Machine-learning estimates, not calculations

## CsCl-type HoHg (111) on α-B6O (10-11)
ML-estimated r²SCAN+rVV10 results
remark: this method failed a lab check: work of separation
ideal work of separation: 3.51 J/m2

## orthorhombic Hf3AlN (010) on trigonal Sc2C (0001)
ML-estimated r²SCAN+rVV10 results
ideal work of separation: 2.87 J/m2

## fcc Pd (110) on orthorhombic In4Te3 (010)
ML-estimated r²SCAN+rVV10 results
remark: this method failed a lab check: work of separation
ideal work of separation: 2.07 J/m2

## P63/mmc Er(10-11) on Fm-3m ZrC(100)
ML-estimated r²SCAN+rVV10 results
ideal work of separation: 2.72 J/m2